Estimates for ideal, clean interfaces

Q: What does estimated r²SCAN+rVV10 give for P-4m2 CdZnTe2(112) [zincblende (110)] on P21/m V2O5(001)?
A: The W_sep is 0.47 J/m2.

Q: What does estimated r²SCAN+rVV10 give for Cu3Al(100) [Pmmn] on MnO2(101) [P42/mnm] (remark: this method failed a lab check: work of separation)?
A: The W_sep is 2.49 J/m2.

Q: What does estimated r²SCAN+rVV10 give for Pd(110) [Fm-3m] on CaSnO3(10-14) [R-3] (remark: this method failed a lab check: work of separation)?
A: The W_sep is 1.53 J/m2.

Q: What does estimated r²SCAN+rVV10 give for the shcherbinaite-structured V2O5(001)–Ti(0001) interface (remark: this method failed a lab check: a work of adhesion's change between two substrates)?
A: The W_sep is 4.78 J/m2.

Task: estimate the estimated r²SCAN+rVV10 result for TbMg(110) [Pm-3m] on MgF2(100) [P42/mnm] (remark: this method failed a lab check: work of separation).
Answer: W_sep 0.98 J/m2

Task: estimate the estimated r²SCAN+rVV10 result for CrO2(101) [P42/mnm] on HfW2(100) [Fd-3m].
Answer: W_sep 4.33 J/m2

Task: estimate the estimated r²SCAN+rVV10 result for HfMo2(110) [Fd-3m] on Dy2O3(110) [Ia-3] (remark: this method failed a lab check: work of separation).
Answer: W_sep 2.46 J/m2

Q: What does estimated r²SCAN+rVV10 give for P63/mmc V2AlC(10-10) on Pnnm Pd2B(010)?
A: The W_sep is 2.43 J/m2.

Q: What does estimated r²SCAN+rVV10 give for Bi2OS2(001) [P4/nmm] on NaBr(100) [Fm-3m]?
A: The W_sep is 0.26 J/m2.

Task: estimate the estimated r²SCAN+rVV10 result for MgB2(0001) [P6/mmm] on Zr(0001) [P63/mmc].
Answer: W_sep 7.02 J/m2

Task: estimate the estimated r²SCAN+rVV10 result for PdTe(0001) [P63/mmc] on KErS2(0001) [R-3m] (remark: this method failed a lab check: work of separation).
Answer: W_sep 0.48 J/m2

Q: What does estimated r²SCAN+rVV10 give for I-42d CdSnAs2(100) on F-43m GaSb(100)?
A: The W_sep is 1.22 J/m2.

Task: estimate the estimated r²SCAN+rVV10 result for Hf3Te2(001) [I4/mmm] on HfO2(100) [P42/nmc] (remark: this method failed a lab check: work of separation).
Answer: W_sep 0.45 J/m2

Task: estimate the estimated r²SCAN+rVV10 result for KAlF4(001) [P4/mbm] on ScTaO4(110) [P2/c].
Answer: W_sep 0.44 J/m2

Task: estimate the estimated r²SCAN+rVV10 result for TiRu(110) [Pm-3m] on HfO2(110) [Fm-3m] (remark: this method failed a lab check: work of separation).
Answer: W_sep 2.39 J/m2

Q: What does estimated r²SCAN+rVV10 give for Ti6Ge5(011) [Ibam] on Sr2NBr(10-14) [R-3m] (remark: this method failed a lab check: work of separation)?
A: The W_sep is 1.38 J/m2.

Task: estimate the estimated r²SCAN+rVV10 result for Y2C3(100) [I-43d] on Ba2SnO4(001) [I4/mmm] (remark: this method failed a lab check: work of separation).
Answer: W_sep 1.08 J/m2

Q: What does estimated r²SCAN+rVV10 give for Pt3Si(10-1) [C2/m] on Gd3BiO3(100) [C2/m] (remark: this method failed a lab check: work of separation)?
A: The W_sep is 2.17 J/m2.

Q: What does estimated r²SCAN+rVV10 give for Si(111) [Fd-3m] on SrZnF4(112) [I41/a]?
A: The W_sep is 1.57 J/m2.

Task: estimate the estimated r²SCAN+rVV10 result for Ba3SnO(110) [Pm-3m] on Ti8C5(0001) [R-3m].
Answer: W_sep 1.12 J/m2

Task: estimate the estimated r²SCAN+rVV10 result for GeO2(100) [P42/mnm] on AgGaSe2(110) [I-42d].
Answer: W_sep 0.41 J/m2

Task: estimate the estimated r²SCAN+rVV10 result for R-3c Ni3C(01-12) on Pnma Ca2SiO4(110) (remark: this method failed a lab check: work of separation).
Answer: W_sep 0.72 J/m2

Q: What does estimated r²SCAN+rVV10 give for Ti3Ge(101) [I-4] on Hf3AlN(001) [Cmcm]?
A: The W_sep is 3.63 J/m2.

Q: What does estimated r²SCAN+rVV10 give for Pm-3m ScPt(110) on P63/mcm Zr5Al3C(10-10)?
A: The W_sep is 3.21 J/m2.

Task: estimate the estimated r²SCAN+rVV10 result for V3B2(201) [P4/mbm] on ZrTe3(001) [P21/m].
Answer: W_sep 1.86 J/m2

Q: What does estimated r²SCAN+rVV10 give for TaNi3(001) [Pmmn] on La3TaO7(110) [Cmcm] (remark: this method failed a lab check: work of separation)?
A: The W_sep is 1.43 J/m2.

Task: estimate the estimated r²SCAN+rVV10 result for RuO2(101) [P42/mnm] on InBr(010) [Cmcm] (remark: this method failed a lab check: work of separation).
Answer: W_sep 0.97 J/m2

Q: What does estimated r²SCAN+rVV10 give for YbSi2(11-21) [P6/mmm] on MoN(10-11) [P63mc]?
A: The W_sep is 2.45 J/m2.

Q: What does estimated r²SCAN+rVV10 give for the orthorhombic perovskite-structured LaInO3(001)–Al3Sc(111) interface (remark: this method failed a lab check: a work of adhesion's change between two substrates)?
A: The W_sep is 2.16 J/m2.

Task: estimate the estimated r²SCAN+rVV10 result for I4/mmm Y2BiO2(001) on Pnma YScO3(100) (remark: this method failed a lab check: work of separation).
Answer: W_sep 1.7 J/m2

Task: estimate the estimated r²SCAN+rVV10 result for Cu3Al(100) [Pmmn] on Ti3InN(111) [Pm-3m].
Answer: W_sep 3.23 J/m2

Task: estimate the estimated r²SCAN+rVV10 result for PdCoO2(0001) [R-3m] on CaMg2Sb2(0001) [P-3m1] (remark: this method failed a lab check: work of separation).
Answer: W_sep 2.76 J/m2